Estimates, from a fitted model

For each compound: ML-estimated band gap energy [eV]; ML-estimated highest phonon frequency [cm⁻¹]; ML-estimated melting point T_m [K]
W0.6Te0.4O0.98 is 1.03 700 1503
Li2Se2Hg (P21/c) is 1.58 330 1035
Cu$_{5}$O$_{12}$Sr$_{7}$ is 1.37 550 1727
Cl$_{4}$RbTi is 2.24 350 788
Ga$_{1.59}$Fe$_{0.41}$O$_{3}$ is 2.87 750 1747
AlCeS$_{3}$ is 2.02 440 1629
Ni$_{0.3}$Cu$_{0.7}$H$_{16}$C$_{4}$S$_{2}$N$_{4}$O$_{3}$ is 2.96 3300 505
Sr$_{0.1}$Pb$_{0.9}$S is 0.91 160 1284
Ge$_{2}$Te$_{0.98}$Cu$_{0.02}$Se is 0.68 200 820
Mn0.6Ge0.4F2 is 5.96 500 876
TiS$_{0.2}$Se$_{1.8}$ is 0.07 340 1374
B$_{4}$H$_{10}$HgS$_{2}$ is 4.37 2800 421
tetragonal Cl$_{6}$SeTl$_{2}$ (P4/mnc) is 2.53 320 664
CsSi5BO12 is 7.75 1300 1433
As$_{2}$O$_{7}$Sr$_{2}$ is 4.81 930 1491
AgCl$_{0.7}$F$_{0.3}$ is 2.95 200 685